Values estimated by a neural network for possibly hypothetical materials (not calculations)

a-Ca<sub>0.7</sub>Si<sub>0.3</sub>O<sub>1.3</sub> deposited on GaN was studied in ML-r2SCAN with hybrid band edges (remark: a learned potential made the glass; this method failed a lab check), where its conduction band offset (insulator relative to the semiconductor) equals 2.09 eV.
amorphous Ba2Ta2O7 on SiGe was studied in ML-r2SCAN with hybrid band edges (remark: a learned potential made the glass; this method failed a lab check), where its conduction band offset (insulator relative to the semiconductor) equals 1.88 eV.
Within ML-r2SCAN with hybrid band edges, a-Hf<sub>0.8</sub>Sr<sub>0.2</sub>O<sub>1.54</sub>N<sub>0.17</sub> deposited on GaN (remark: a learned potential made the glass; this method failed a lab check) is found to have a conduction band offset (insulator relative to the semiconductor) of 1.84 eV.
Within ML-r2SCAN with hybrid band edges, amorphous Sc0.7Nd0.3O0.91N0.39 on GaN (remark: a learned potential made the glass; this method failed a lab check; 4f levels left out) is found to have a conduction band offset (insulator relative to the semiconductor) of 1.05 eV.
a-Zr<sub>0.9</sub>Y<sub>0.1</sub>O<sub>1.95</sub> deposited on 4H-SiC was studied in ML-r2SCAN with hybrid band edges (remark: a learned potential made the glass; this method failed a lab check), where its conduction band offset (insulator relative to the semiconductor) equals 0.29 eV.
amorphous Ba0.5Ta0.5O1.5N0.17 on GaN was studied in ML-r2SCAN with hybrid band edges (remark: a learned potential made the glass; this method failed a lab check), where its conduction band offset (insulator relative to the semiconductor) equals 1.77 eV.
amorphous TaAlO4 on monolayer WSe2 was studied in ML-r2SCAN with hybrid band edges (remark: a learned potential made the glass; this method failed a lab check), where its conduction band offset (insulator relative to the semiconductor) equals 0.77 eV.
amorphous Dy0.8Si0.2O1.6 on GaN was studied in ML-r2SCAN with hybrid band edges (remark: a learned potential made the glass; this method failed a lab check; 4f levels left out), where its conduction band offset (insulator relative to the semiconductor) equals 1.95 eV.
Within ML-r2SCAN with hybrid band edges, a-Sc<sub>0.7</sub>P<sub>0.3</sub>O<sub>1.31</sub>N<sub>0.33</sub> deposited on GaN (remark: a learned potential made the glass; this method failed a lab check) is found to have a conduction band offset (insulator relative to the semiconductor) of 2.32 eV.
Within ML-r2SCAN with hybrid band edges, a-DyTaO<sub>4</sub> deposited on 4H-SiC (remark: a learned potential made the glass; this method failed a lab check; 4f levels left out) is found to have a conduction band offset (insulator relative to the semiconductor) of 0.30 eV.
amorphous Zr0.9Nb0.1O2.05 on Si was studied in ML-r2SCAN with hybrid band edges (remark: a learned potential made the glass; this method failed a lab check), where its conduction band offset (insulator relative to the semiconductor) equals 0.85 eV.
Within ML-r2SCAN with hybrid band edges, a-Nb<sub>0.9</sub>Y<sub>0.1</sub>O<sub>2.4</sub> deposited on Si (remark: a learned potential made the glass; this method failed a lab check) is found to have a conduction band offset (insulator relative to the semiconductor) of 0.25 eV.
Within ML-r2SCAN with hybrid band edges, a-Si<sub>0.7</sub>La<sub>0.3</sub>O<sub>1.85</sub> deposited on 1L-MoS<sub>2</sub> (remark: a learned potential made the glass; this method failed a lab check) is found to have a conduction band offset (insulator relative to the semiconductor) of 3.09 eV.
a-Lu<sub>0.6</sub>La<sub>0.4</sub>O<sub>1.5</sub> deposited on GaN was studied in ML-r2SCAN with hybrid band edges (remark: a learned potential made the glass; this method failed a lab check), where its conduction band offset (insulator relative to the semiconductor) equals 1.56 eV.
Within ML-r2SCAN with hybrid band edges, amorphous Sr2Lu2O5 on GaN (remark: a learned potential made the glass; this method failed a lab check) is found to have a conduction band offset (insulator relative to the semiconductor) of 1.36 eV.
Within ML-r2SCAN with hybrid band edges, a-Dy<sub>0.6</sub>Al<sub>0.4</sub>O<sub>1.5</sub> deposited on 1L-MoTe<sub>2</sub> (remark: a learned potential made the glass; this method failed a lab check; 4f levels left out) is found to have a conduction band offset (insulator relative to the semiconductor) of 2.56 eV.
Within ML-r2SCAN with hybrid band edges, a-Zr<sub>2</sub>P<sub>2</sub>O<sub>9</sub> deposited on GaN (remark: a learned potential made the glass; this method failed a lab check) is found to have a conduction band offset (insulator relative to the semiconductor) of 2.85 eV.
a-Hf<sub>0.8</sub>Ba<sub>0.2</sub>O<sub>1.8</sub> deposited on InAs was studied in ML-r2SCAN with hybrid band edges (remark: a learned potential made the glass; this method failed a lab check), where its conduction band offset (insulator relative to the semiconductor) equals 3.47 eV.
Within ML-r2SCAN with hybrid band edges, a-P<sub>0.9</sub>Y<sub>0.1</sub>O<sub>2.4</sub> deposited on 4H-SiC (remark: a learned potential made the glass; this method failed a lab check) is found to have a conduction band offset (insulator relative to the semiconductor) of 4.63 eV.
Within ML-r2SCAN with hybrid band edges, a-Ac<sub>0.6</sub>Al<sub>0.4</sub>O<sub>1.09</sub>N<sub>0.27</sub> deposited on GaN (remark: a learned potential made the glass; this method failed a lab check) is found to have a conduction band offset (insulator relative to the semiconductor) of 1.32 eV.
amorphous Ta0.9Zr0.1O2.45 on GaN was studied in ML-r2SCAN with hybrid band edges (remark: a learned potential made the glass; this method failed a lab check), where its conduction band offset (insulator relative to the semiconductor) equals 1.26 eV.
amorphous Hf1O1.45N0.36 on 3C-SiC was studied in ML-r2SCAN with hybrid band edges (remark: a learned potential made the glass; this method failed a lab check), where its conduction band offset (insulator relative to the semiconductor) equals 1.93 eV.
Within ML-r2SCAN with hybrid band edges, a-SiO<sub>1.71</sub>N<sub>0.19</sub> deposited on SiGe<sub>3</sub> (remark: a learned potential made the glass; this method failed a lab check) is found to have a conduction band offset (insulator relative to the semiconductor) of 3.78 eV.
Within ML-r2SCAN with hybrid band edges, a-BaSiO<sub>3</sub> deposited on Si (remark: a learned potential made the glass; this method failed a lab check) is found to have a conduction band offset (insulator relative to the semiconductor) of 1.97 eV.
Within ML-r2SCAN with hybrid band edges, after melting in r2SCAN, a-Hf<sub>0.6</sub>Zr<sub>0.4</sub>O<sub>2</sub> deposited on AlGaAs<sub>2</sub> (remark: this method failed a lab check) is found to have a conduction band offset (insulator relative to the semiconductor) of 1.09 eV.
a-Ti<sub>0.9</sub>Zr<sub>0.1</sub>O<sub>2</sub> deposited on 1L-MoSe<sub>2</sub> was studied in ML-r2SCAN with hybrid band edges (remark: a learned potential made the glass; this method failed a lab check), where its conduction band offset (insulator relative to the semiconductor) equals 0.06 eV.
a-Zr<sub>0.9</sub>Si<sub>0.1</sub>O<sub>2</sub> deposited on 1L-WSe<sub>2</sub> was studied in ML-r2SCAN with hybrid band edges (remark: a learned potential made the glass; this method failed a lab check), where its conduction band offset (insulator relative to the semiconductor) equals 1.08 eV.
Within ML-r2SCAN with hybrid band edges, a-B<sub>0.8</sub>Sc<sub>0.2</sub>O<sub>1.5</sub> deposited on GaN (remark: a learned potential made the glass; this method failed a lab check) is found to have a conduction band offset (insulator relative to the semiconductor) of 3.94 eV.
Within ML-r2SCAN with hybrid band edges, amorphous Al0.7Hf0.3O1.41N0.16 on 4H-SiC (remark: a learned potential made the glass; this method failed a lab check) is found to have a conduction band offset (insulator relative to the semiconductor) of 0.95 eV.
a-Zr<sub>0.6</sub>La<sub>0.4</sub>O<sub>1.8</sub> deposited on Si was studied in ML-r2SCAN with hybrid band edges (remark: a learned potential made the glass; this method failed a lab check), where its conduction band offset (insulator relative to the semiconductor) equals 1.57 eV.
Within ML-r2SCAN with hybrid band edges, a-DyYO<sub>3</sub> deposited on GaN (remark: a learned potential made the glass; this method failed a lab check; 4f levels left out) is found to have a conduction band offset (insulator relative to the semiconductor) of 1.30 eV.
a-Al<sub>0.7</sub>In<sub>0.3</sub>O<sub>1.09</sub>N<sub>0.27</sub> deposited on 4H-SiC was studied in ML-r2SCAN with hybrid band edges (remark: a learned potential made the glass; this method failed a lab check), where its conduction band offset (insulator relative to the semiconductor) equals -1.04 eV.